Estimated by a model fitted to DFT

crystal & space group & system & functional & remark & result \\
\hline
4H-carborundum & - & Ni(i)-P(Si) complex & ML-estimated HSE06 hybrid DFT & - & binding energy (positive means attraction) for P(Si)• + Ni(i)× ⇌ (P(Si)-Ni(i))• 0.13 eV \\
monoclinic zirconium(IV) oxide & - & Mn(Zr)-Ge(Zr) complex & estimated HSE06 hybrid DFT & - & binding energy (positive means attraction) for Ge(Zr)• + Mn(Zr)•• ⇌ (Ge(Zr)-Mn(Zr))••• 0.05 eV \\
m-hafnium(IV) oxide & - & Cu(i)-B(Hf) complex & surrogate HSE06 hybrid DFT & - & binding energy (positive means attraction) for B(Hf)′ + Cu(i)•• ⇌ (B(Hf)-Cu(i))• 2.1 eV \\
sapphire (aluminum(III) oxide) & - & Fe(i)-Be(Al) complex & ML-estimated HSE06 hybrid DFT & shallow levels aren't counted & double donor level (+2/+1) above E_v 2.17 eV \\
aluminium nitride & P6_3mc & titanium diffusing interstitially, wurtzite, q=+1 & estimated HSE06 hybrid DFT & - & migration barrier 2.18 eV \\
gallium mononitride & P6_3mc & silver diffusing interstitially, wurtzite, q=+2 & ML-predicted r2SCAN meta-GGA & - & migration barrier 0.91 eV \\
HfZrO4 & Pc & P on O's site next to Ti on Zr's site, an ordered alloy & ML-predicted HSE06 hybrid DFT & shallow levels aren't counted & transition level (+7/+5) above E_v 1.34 eV \\
magnesium monoxide & Fm-3m & copper diffusing interstitially, rock-salt, q=0 & ML-predicted r2SCAN meta-GGA & - & migration barrier 0.25 eV \\